These calculated values have been blurred a little, so none is exact

compound & system & theory & remark & result \\
\hline
α-quartz SiO2 & nearest-neighbor pair of Sn substituting for Si and a N_O substitution & approximate HSE06 & - & CBM-referenced depth of ε(0/-1) 4.05 eV \\
HfO2 & diffusing Ru interstitials [+1], monoclinic, unpaired electrons: 1 & approximate r2SCAN & - & hopping barrier for long-range diffusion (within the (1 0 0) plane) 2.91 eV \\
monoclinic ZrO2 & nearest-neighbor pair of Y on the Zr site and Mg replacing a Zr atom & approximate HSE06 & the host may rearrange around Mg_Zr(+1) & stabilization energy of the pair in Mg_Zr(+1) + Y_Zr(-1) → Mg_Zr–Y_Zr(0) 0.58 eV \\
Si-I & one N atom in place of a host Si atom next to the N-on-Si substitution & approximate HSE06 & - & binding energy (Fermi level at the conduction band's bottom) 2.04 eV \\
monoclinic Ga2O3 & complex of a Ge atom occupying a Ga site and an O_i interstitial & approximate HSE06 & - & ε(+1/-1) − E_V 2.4 eV \\
4H-SiC & P occupying one C site with an interstitial H atom as its nearest neighbour & approximate HSE06 & - & pair binding energy for a Fermi level at the conduction band's bottom 1.34 eV \\